Estimates for ideal, clean interfaces

At the ML-estimated r²SCAN+rVV10 level, tetragonal MnIr (101) on top of γ-AgI (111)B (remark: this method failed a lab check: work of separation) shows an ideal work of separation of 1.27 J/m2.
At the ML-estimated r²SCAN+rVV10 level, cubic Ir (111) on top of hexagonal YCu₅ (101̄0) shows an ideal work of separation of 4.25 J/m2.
At the ML-estimated r²SCAN+rVV10 level, P63/mmc Ta2AlC(0001) on 6H SiC(0001)B (remark: this method failed a lab check: work of separation) shows an ideal work of separation of 5.57 J/m2.
At the ML-estimated r²SCAN+rVV10 level, B2 TiRe (100) on top of cubic Ar (110) (remark: this method failed a lab check: work of separation) shows an ideal work of separation of 0.23 J/m2.
At the ML-estimated r²SCAN+rVV10 level, P-3m1 CaCd2Sb2(0001) on R-3m SmSI(0001) shows an ideal work of separation of 0.42 J/m2.
According to ML-estimated r²SCAN+rVV10, orthorhombic Nb₂C (100) on top of tetragonal ZrSiS (001) has an ideal work of separation of 2.19 J/m2.
According to ML-estimated r²SCAN+rVV10, olivine-type Ca₂GeO₄ (010) on top of cubic BeSe (110) has an ideal work of separation of 1.59 J/m2.
At the ML-estimated r²SCAN+rVV10 level, Fm-3m HfB12(111) on P4/mmm PdHg(110) shows an ideal work of separation of 2.69 J/m2.